Estimates from a network trained on simulations for materials that may not exist.

When Ag2Bi2TeSe3 [R3] is calculated with ML-HSE06+D3, the estimated electronic band gap is 0.84 eV.
We ran ML-HSE06 on triclinic I1 K2 O6 Tb1 [P-1] (remark: 4f levels left out) and found that its estimated electronic band gap is 4.25 eV.
We ran ML-HSE06 on rhombohedral Cr1 F6 Ir1 [R-3] and found that its estimated electronic band gap is 3.54 eV.
We ran ML-HSE06 on monoclinic Ga1 In1 Te3 [Cm] and found that its estimated electronic band gap is 0.90 eV.
We ran ML-HSE06 on hexagonal Br5 Mn1 Tl2 [P-6m2] and found that its estimated electronic band gap is 0.00 eV.
When orthorhombic Cs1 In2 K1 O4 [Pbca] is calculated with ML-HSE06, the estimated electronic band gap is 3.37 eV.
We ran ML-HSE06 on orthorhombic Ba1 Ga1 N5 O3 Si4 [Cmc2₁] and found that its estimated electronic band gap is 5.18 eV.
When monoclinic Mn2 Na3 Np1 S6 [C2/m] is calculated with ML-HSE06, the estimated electronic band gap is 0.41 eV.
When NaBiO2 [R-3m] is calculated with ML-HSE06, the estimated electronic band gap is 2.19 eV.
When tetragonal Ho2 Se4 Te6 Tm3 [P4/m] is calculated with ML-HSE06 (remark: 4f levels left out), the estimated electronic band gap is 0.00 eV.
We ran ML-HSE06 on NaTeO3I [P21/m] and found that its estimated electronic band gap is 2.85 eV.
When rhombohedral Cd1 Cu4 O5 [R3m] is calculated with ML-HSE06+D3, the estimated electronic band gap is 2.13 eV.